Surrogate-model predictions

{"formula": "hexagonal GeO2", "case": "F–C defect pair (F_i–C_i)", "xc": "ML-estimated HSE06 hybrid DFT", "pairing energy (> 0 is attractive) for neutral pair from neutral constituents [eV]": 3.46}
{"formula": "3C-SiC", "sg": "F-43m", "case": "Sn–Be defect pair (SnC–BeSi)", "xc": "ML-HSE06 hybrid DFT", "pairing energy (> 0 is attractive) for neutral pair from neutral constituents [eV]": 3.28}